According to ML-r²SCAN, Eu(HF2)2 in Fddd has an electron effective mass m* of 0.52 m0.